Within ML-r2SCAN+D3, glassy Ge–As–Sb–Te (6 at.% Ge, 14 at.% As, 5 at.% Sb and 75 at.% Te) (remark: a learned potential made the glass) is found to have a per-atom formation energy of 0.10 eV atom⁻¹.
Within ML-r2SCAN+D3, glassy Si–As–Te–Se (35 at.% Si, 20 at.% As, 15 at.% Te and 30 at.% Se) (remark: a learned potential made the glass) is found to have a per-atom formation energy of -0.13 eV atom⁻¹.
Within ML-r2SCAN+D3, glassy Ge–As–Te–Se (23 at.% Ge, 14 at.% As, 51 at.% Te and 12 at.% Se) (remark: a learned potential made the glass) is found to have a per-atom formation energy of 0.04 eV atom⁻¹.
glassy Ge–Si–Se (14 at.% Ge, 20 at.% Si and 66 at.% Se) was studied in ML-r2SCAN+D3 (remark: a learned potential made the glass), where its per-atom formation energy equals -0.30 eV atom⁻¹.
Within ML-r2SCAN+D3, amorphous Sb28As7Se65 (remark: a learned potential made the glass) is found to have a per-atom formation energy of -0.12 eV atom⁻¹.
Within ML-r2SCAN+D3, glassy Al–Ge–As–Se (14 at.% Al, 17 at.% Ge, 25 at.% As and 44 at.% Se) (remark: a learned potential made the glass) is found to have a per-atom formation energy of -0.31 eV atom⁻¹.
amorphous Si58Sr30Ta12 oxynitride with 6% N was studied in ML-r²SCAN (remark: a learned potential made the glass), where its per-atom formation energy equals -2.94 eV atom⁻¹.
Within ML-r²SCAN, glassy Si0.46Ta0.33Mg0.21Ox (remark: a learned potential made the glass) is found to have a per-atom formation energy of -2.93 eV atom⁻¹.
Within ML-r²SCAN, glassy silicon magnesium oxynitride (Si0.95Mg0.05O1.467N0.322) (remark: a learned potential made the glass) is found to have a per-atom formation energy of -2.50 eV atom⁻¹.
glassy silicon aluminum oxynitride (Si0.96Al0.04O1.095N0.59) was studied in ML-r²SCAN (remark: a learned potential made the glass), where its per-atom formation energy equals -2.16 eV atom⁻¹.
Within ML-r²SCAN, amorphous Ta53Si24Al13Mg10 oxide (remark: a learned potential made the glass) is found to have a per-atom formation energy of -2.96 eV atom⁻¹.
amorphous As62Y38 oxide was studied in ML-r²SCAN (remark: a learned potential made the glass), where its per-atom formation energy equals -2.57 eV atom⁻¹.
Within ML-r2SCAN+D3, glassy Ga–Ge–Se–S (9 at.% Ga, 37 at.% Ge, 44 at.% Se and 10 at.% S) (remark: a learned potential made the glass) is found to have a per-atom formation energy of -0.25 eV atom⁻¹.
Within ML-r²SCAN, glassy silicon lanthanum strontium oxynitride (Si0.82La0.13Sr0.05O1.371N0.343) (remark: a learned potential made the glass) is found to have a per-atom formation energy of -2.61 eV atom⁻¹.
Within ML-r²SCAN, glassy Si0.6Sc0.17Al0.14Ti0.09Ox (remark: a learned potential made the glass) is found to have a per-atom formation energy of -3.07 eV atom⁻¹.
amorphous Si58Al23Mg19 oxide was studied in ML-r²SCAN (remark: a learned potential made the glass), where its per-atom formation energy equals -2.96 eV atom⁻¹.